Crystal  Space group  Method  sum of infrared (IR) band intensities [km/mol]
Ba5Fe4Se11  Pmn21  ML-r2SCAN+rVV10 and HSE06  3262
monoclinic CsMo3Br3Cl4  C2  ML-r2SCAN+U+rVV10 and r2SCAN+U  615